Estimates for ideal, clean interfaces

Pbcn V2C(010) on P21/m HfS3(001) was studied in estimated r2SCAN+rVV10 (remark: this method failed a lab check: work of separation), where its work of separation per unit area equals 2.01 J/m².
Within estimated r2SCAN+rVV10, Ni (111) [Fm-3m]/PdCoO<sub>2</sub> (01-12) [R-3m] is found to have a work of separation per unit area of 2.65 J/m².
Si<sub>3</sub>N<sub>4</sub> (10-10) [P6<sub>3</sub>/m]/Na<sub>3</sub>P (10-10) [P6<sub>3</sub>/mmc] was studied in estimated r2SCAN+rVV10, where its work of separation per unit area equals 0.97 J/m².
Within estimated r2SCAN+rVV10, Pt<sub>2</sub>Si (112) [I4/mmm]/CoGe<sub>2</sub> (111) [Cmce] is found to have a work of separation per unit area of 2.47 J/m².
Within estimated r2SCAN+rVV10, P63/mmc AuSn(0001) on P4mm PbTiO3(100) (remark: this method failed a lab check: work of separation) is found to have a work of separation per unit area of 0.69 J/m².
Ti<sub>2</sub>InN (0001) [P6<sub>3</sub>/mmc]/Mo<sub>2</sub>C (101) [Pbcn] was studied in estimated r2SCAN+rVV10, where its work of separation per unit area equals 4.86 J/m².
Ibam Ti6Ge5(010) on P-3m1 SrZn2P2(10-11) was studied in estimated r2SCAN+rVV10 (remark: this method failed a lab check: work of separation), where its work of separation per unit area equals 1.01 J/m².
Within estimated r2SCAN+rVV10, KAgO (101) [I4/mmm]/Ga<sub>2</sub>O<sub>3</sub> (01-12) [R-3c] is found to have a work of separation per unit area of 1.07 J/m².
Within estimated r2SCAN+rVV10, Ca<sub>2</sub>Ge (001) [Pnma]/RbF (100) [Fm-3m] is found to have a work of separation per unit area of 0.61 J/m².
Within estimated r2SCAN+rVV10, Fm-3m ZrO2(111) on Pm-3m KMgH3(100) is found to have a work of separation per unit area of 0.21 J/m².
Within estimated r2SCAN+rVV10, Ti<sub>3</sub>Ge (110) [I-4]/HfO<sub>2</sub> (110) [Fm-3m] (remark: this method failed a lab check: work of separation) is found to have a work of separation per unit area of 2.19 J/m².
Within estimated r2SCAN+rVV10, CoSi<sub>2</sub> (111) [Fm-3m]/PdHg (110) [P4/mmm] is found to have a work of separation per unit area of 2.23 J/m².
Within estimated r2SCAN+rVV10, Fe<sub>3</sub>C (110) [Pnma]/PtSi (101) [Pnma] is found to have a work of separation per unit area of 3.02 J/m².
Within estimated r2SCAN+rVV10, Pna21 MgGeN2(010) on Immm RbO(011) is found to have a work of separation per unit area of 0.39 J/m².
Within estimated r2SCAN+rVV10, Im-3m Fe(110) on Pm-3n Nb3Te(111) is found to have a work of separation per unit area of 3.77 J/m².
Within estimated r2SCAN+rVV10, I-42d CuGaS2(110) on F-43m ScAuSn(110) is found to have a work of separation per unit area of 1.29 J/m².